Compound; Theory; Minimum interfacial distance [Å]
cubic BaSe(100) with a rock-salt HoS(100) overlayer; ML-r²SCAN+rVV10; 3.01
trigonal CaI2(0001) with a hexagonal TiSe(10-10) overlayer; ML-r²SCAN+rVV10; 3.77
I4/mcm Zr2Si(211) on P-3m1 TiS2(0001); ML-r²SCAN+rVV10; 2.38
hexagonal CuS(0001) with an orthorhombic LaAsTe(101) overlayer; ML-r²SCAN+rVV10; 2.50
4H SiC(11-20) with a trigonal Co2AlSi2(11-20) overlayer; ML-r²SCAN+rVV10; 1.91
tetragonal AlInAs2(001) [zincblende (100)] with a tetragonal Sn(101) overlayer; ML-r²SCAN+rVV10; 2.76
monoclinic ScAl3N4(010) [wurtzite (11-20)] with a tetragonal BaHI(001) overlayer; ML-r²SCAN+rVV10; 2.91
tetragonal AgGaSe2(110) with an orthorhombic KO(110) overlayer; ML-r²SCAN+rVV10; 1.90